Machine-learning estimates (not calculations):

| compound | functional | remark | average CN |
|---|---|---|---|
| amorphous Si0.771C0.229:H (17 at.% H, density 1.937 g/cm³) | ML-r²SCAN+rVV10 | a learned potential made the glass; the potential biases the coordination | 3.9 |
| amorphous Ge42Si4Te28Se26 | ML-r²SCAN+rVV10 | a learned potential made the glass | 2.9 |
| amorphous Bi–C–H (82 at.% Bi, 3 at.% C and 15 at.% H, density 1.978 g/cm³) | ML-r²SCAN+rVV10 | a learned potential made the glass; the potential biases the coordination | 3.4 |
| amorphous Ge–Se–S (14 at.% Ge, 57 at.% Se and 29 at.% S) | ML-r²SCAN+rVV10 | a learned potential made the glass | 2.3 |
| amorphous Ge–Se (32 at.% Ge and 68 at.% Se) | ML-r²SCAN+rVV10 | a learned potential made the glass | 2.6 |
| amorphous Al–Ge–B–C (16 at.% Al, 55 at.% Ge, 12 at.% B and 17 at.% C) | ML-r2SCAN | a learned potential made the glass | 5.6 |
| amorphous Hf–Sb–Te (11 at.% Hf, 22 at.% Sb and 67 at.% Te) | ML-r²SCAN+rVV10 | a learned potential made the glass | 3.0 |
| amorphous N34Si47H19 at 2.802 g/cm³ | ML-r²SCAN+rVV10 | a learned potential made the glass; the potential biases the coordination | 3.6 |
| amorphous Fe–B–C (39 at.% Fe, 45 at.% B and 16 at.% C) | ML-r2SCAN | a learned potential made the glass | 9.8 |
| amorphous Au68Ti27Hf5 | ML-r2SCAN | a learned potential made the glass | 11.3 |
| amorphous Ti–Ni–Ta (51 at.% Ti, 31 at.% Ni and 18 at.% Ta) | ML-r2SCAN | a learned potential made the glass | 12.5 |
| amorphous Co–Cr–Al (42 at.% Co, 31 at.% Cr and 27 at.% Al) | ML-r2SCAN | a learned potential made the glass | 12.5 |
| amorphous Mg–Hf–H (74 at.% Mg, 9 at.% Hf and 17 at.% H, density 2.313 g/cm³) | ML-r²SCAN+rVV10 | a learned potential made the glass; the potential biases the coordination | 7.7 |
| amorphous W–La–Mg (78 at.% W, 14 at.% La and 8 at.% Mg) | ML-r2SCAN | a learned potential made the glass | 12.4 |
| amorphous Ge–Si–Te–S (24 at.% Ge, 21 at.% Si, 44 at.% Te and 11 at.% S) | ML-r²SCAN+rVV10 | a learned potential made the glass | 2.9 |
| amorphous Co–Fe–Ta–B (49 at.% Co, 27 at.% Fe, 9 at.% Ta and 15 at.% B) | ML-r2SCAN | a learned potential made the glass | 12.3 |
| amorphous Si0.889N0.111:H (19 at.% H, density 1.966 g/cm³) | ML-r²SCAN+rVV10 | a learned potential made the glass; the potential biases the coordination | 3.8 |
| amorphous Sb–Se–S (59 at.% Sb, 23 at.% Se and 18 at.% S) | ML-r²SCAN+rVV10 | a learned potential made the glass | 2.7 |
| amorphous In–As–Sb–Se (11 at.% In, 12 at.% As, 9 at.% Sb and 68 at.% Se) | ML-r²SCAN+rVV10 | a learned potential made the glass | 2.7 |
| amorphous iron-cobalt-silicon (70 at.% Fe, 10 at.% Co and 20 at.% Si) | ML-r2SCAN | a learned potential made the glass | 12.5 |
| amorphous In–Ge–Se (6 at.% In, 29 at.% Ge and 65 at.% Se) | ML-r²SCAN+rVV10 | a learned potential made the glass | 2.7 |
| amorphous Ge48As8S32Se12 | ML-r²SCAN+rVV10 | a learned potential made the glass | 3.0 |
| amorphous Sb–Te–Se (7 at.% Sb, 43 at.% Te and 50 at.% Se) | ML-r²SCAN+rVV10 | a learned potential made the glass | 2.2 |
| amorphous As24Ge21Sn20Te35 | ML-r²SCAN+rVV10 | a learned potential made the glass | 3.1 |
| amorphous C:H (43 at.% H, density 2.236 g/cm³) | ML-r²SCAN+rVV10 | a learned potential made the glass; the potential biases the coordination | 3.6 |
| amorphous germanium-silicon-antimony-selenium (20 at.% Ge, 20 at.% Si, 30 at.% Sb and 30 at.% Se) | ML-r²SCAN+rVV10 | a learned potential made the glass | 3.1 |
| amorphous Fe–Si–P (72 at.% Fe, 9 at.% Si and 19 at.% P) | ML-r2SCAN | a learned potential made the glass | 12.0 |
| amorphous Sb–Te–Se (4 at.% Sb, 52 at.% Te and 44 at.% Se) | ML-r²SCAN+rVV10 | a learned potential made the glass | 2.2 |
| amorphous Ge–Sb–Te (17 at.% Ge, 44 at.% Sb and 39 at.% Te) | ML-r²SCAN+rVV10 | a learned potential made the glass | 2.9 |
| amorphous Zr–Mg (72 at.% Zr and 28 at.% Mg) | ML-r2SCAN | a learned potential made the glass | 12.3 |
| amorphous Ge43Sb9Te48 | ML-r²SCAN+rVV10 | a learned potential made the glass | 3.0 |
| amorphous Sb25In10Se65 | ML-r²SCAN+rVV10 | a learned potential made the glass | 2.8 |